## Zn(0001) contact to 1L ZrSe2
ML-r²SCAN+rVV10 with HSE06 band edges results
remark: this method failed a lab check
electron barrier: 0.2 eV

## Td-WTe2 contact to 1L BiOI
ML-r²SCAN+rVV10 with HSE06 band edges results
remark: this method failed a lab check
electron barrier: -0.1 eV

## Ru(0001) contact to 1L ZrS3
ML-r²SCAN+rVV10 with HSE06 band edges results
remark: this method failed a lab check
electron barrier: 0.2 eV

## TaS2 contact to 1L MoSe2
ML-r²SCAN+rVV10 with HSE06 band edges results
remark: this method failed a lab check
electron barrier: 1.8 eV

## monolayer ZrNCl on Ag(100)
ML-r²SCAN+rVV10 with HSE06 band edges results
remark: this method failed a lab check
electron barrier: 0.1 eV

## As(01-12) contact to 1L MoSi2N4
ML-r²SCAN+rVV10 with HSE06 band edges results
remark: this method failed a lab check
electron barrier: 0.8 eV

## Pb(110) contact to 1L MoSi2N4
ML-r²SCAN+rVV10 with HSE06 band edges results
remark: this method failed a lab check
electron barrier: 0.1 eV

## Mo(111) contact to 1L SnSe
ML-r²SCAN+rVV10 with HSE06 band edges results
remark: this method failed a lab check
electron barrier: 0.6 eV

## monolayer BiOI on Cd(10-10)
ML-r²SCAN+rVV10 with HSE06 band edges results
remark: this method failed a lab check
electron barrier: -0.4 eV

## monolayer PdSe2 on Pb(100)
ML-r²SCAN+rVV10 with HSE06 band edges results
remark: this method failed a lab check
electron barrier: 0.7 eV

## VTe2 contact to 1L Bi2Se3
ML-r²SCAN+rVV10 with HSE06 band edges results
remark: this method failed a lab check
electron barrier: -0.4 eV

## Ni(110) contact to 1L MoSSe (S side down)
ML-r²SCAN+rVV10 with HSE06 band edges results
remark: this method failed a lab check
electron barrier: 0.7 eV